Estimates for ideal, clean interfaces

{"formula": "cubic calcium (100) on cubic gallium phosphide (110)", "xc": "ML-estimated r2SCAN+rVV10", "remark": "this method failed a lab check: work of separation", "work of separation [J/m²]": 1.61}
{"formula": "Pm-3m SrMg(100) on Fm-3m PbSe(110)", "xc": "ML-estimated r2SCAN+rVV10", "remark": "this method failed a lab check: work of separation", "work of separation [J/m²]": 1.36}
{"formula": "rhombohedral RbLuSe2 (0001) on trigonal SrZn2P2 (0001)", "xc": "ML-estimated r2SCAN+rVV10", "work of separation [J/m²]": 0.33}
{"formula": "N-terminated Ti3AlN (001)–antimony (0001) interface", "xc": "ML-estimated r2SCAN+rVV10", "remark": "this method has passed no lab check, and failed one on pairs that react", "work of separation [J/m²]": 1.87}
{"formula": "trigonal Ni2In3 (10-10) on α-Mg3Sb2 (10-11)", "xc": "ML-estimated r2SCAN+rVV10", "remark": "this method failed a lab check: work of separation", "work of separation [J/m²]": 1.33}
{"formula": "defect chalcopyrite zinc aluminum selenide (100) on cubic silicon (100)", "xc": "ML-estimated r2SCAN+rVV10", "work of separation [J/m²]": 1.35}
{"formula": "hexagonal palladium silicide (0001) on trigonal germanium dioxide (10-10)", "xc": "ML-estimated r2SCAN+rVV10", "remark": "this method failed a lab check: work of separation", "work of separation [J/m²]": 2.4}
{"formula": "D03 triiron silicide (111) on zircon-type zirconium silicate (100)", "xc": "ML-estimated r2SCAN+rVV10", "remark": "this method failed a lab check: work of separation", "work of separation [J/m²]": 1.46}
{"formula": "Pm-3m NdZn(111) on P-3m1 Ni2In3(01-11)", "xc": "ML-estimated r2SCAN+rVV10", "work of separation [J/m²]": 2.29}
{"formula": "hexagonal Mo2GaC (10-10) on rock-salt sodium iodide (100)", "xc": "ML-estimated r2SCAN+rVV10", "remark": "this method failed a lab check: work of separation", "work of separation [J/m²]": 0.41}
{"formula": "hexagonal carbon (0001) on monoclinic Ba2Bi2O5 (10-1)", "xc": "ML-estimated r2SCAN+rVV10", "remark": "this method failed a lab check: work of separation", "work of separation [J/m²]": 0.34}
{"formula": "hexagonal Ti2GaC (0001) on tetragonal NbPd3 (001)", "xc": "ML-estimated r2SCAN+rVV10", "work of separation [J/m²]": 4.94}